Machine-learning estimates, not calculations

{"formula": "gallium nitride GaN", "case": "Nb_Ga-S_N pair", "xc": "ML-HSE06", "Eb (positive if bound) for Nb_Ga^{+2} + S_N^{+1} → (Nb_Ga-S_N)^{+3} [eV]": -1.18}
{"formula": "ferroelectric orthorhombic HfO2", "case": "F_O-Co_i pair", "xc": "ML-estimated HSE06", "remark": "shallow levels aren't counted", "(-3/-4) thermodynamic transition level below the conduction band edge [eV]": 0.2}